# Properties predicted by machine learning for known or invented materials

Task: estimate the ML-r2SCAN+SOC result for orthorhombic KBa2NbO5 (space group Immm).
Answer: magnitude of the conduction-band spin splitting 0 meV

Task: estimate the ML-r2SCAN+SOC result for C4H8Cl4O2Te (space group C2).
Answer: magnitude of the conduction-band spin splitting 27 meV

Q: What does ML-r2SCAN+SOC give for tetragonal ordered Rb0.5Na0.5HCl2 (space group I422)?
A: The magnitude of the conduction-band spin splitting is 0 meV.

Q: What does ML-r2SCAN+SOC give for monoclinic C5H12ClO (space group P2_1/c)?
A: The magnitude of the conduction-band spin splitting is 0 meV.

Q: What does ML-r2SCAN+SOC give for tetragonal Gd2TiMoO8 (space group I-4)?
A: The magnitude of the conduction-band spin splitting is 0 meV.

Task: estimate the ML-r2SCAN+SOC result for monoclinic FPO2 (space group P2_1/c).
Answer: magnitude of the conduction-band spin splitting 0 meV

Q: What does ML-r2SCAN+SOC give for cubic ordered GaSb0.125P0.875 (space group F-43m)?
A: The magnitude of the conduction-band spin splitting is 0 meV.

Q: What does ML-r2SCAN+SOC give for orthorhombic ScOF (scandium oxyfluoride) (space group Fddd)?
A: The magnitude of the conduction-band spin splitting is 0 meV.

Q: What does ML-r2SCAN+SOC give for tetragonal Ca2SnO4 (calcium orthostannate) (space group P4_2/ncm)?
A: The magnitude of the conduction-band spin splitting is 0 meV.

Q: What does ML-r2SCAN+SOC give for monoclinic HgSiSe3 (space group P2_1/m)?
A: The magnitude of the conduction-band spin splitting is 0 meV.

Task: estimate the ML-r2SCAN+SOC result for CsPd(SO4)2 (space group P-1).
Answer: magnitude of the conduction-band spin splitting 0 meV

Q: What does ML-r2SCAN+SOC give for triclinic Na2Te4O9 (sodium tetratellurite) (space group P-1)?
A: The magnitude of the conduction-band spin splitting is 0 meV.

Task: estimate the ML-r2SCAN+SOC result for monoclinic Cu2ZnO2F2 (space group C2/m).
Answer: magnitude of the conduction-band spin splitting 0 meV

Task: estimate the ML-r2SCAN+SOC result for orthorhombic BaAl2C2 (space group Amm2).
Answer: magnitude of the conduction-band spin splitting 0 meV

Q: What does ML-r2SCAN+SOC give for Zn16ZrGe8Si7N32 (space group P1)?
A: The magnitude of the conduction-band spin splitting is 0 meV.

Q: What does ML-r2SCAN+SOC give for monoclinic C12H12Br2CdN2 (space group C2/c)?
A: The magnitude of the conduction-band spin splitting is 0 meV.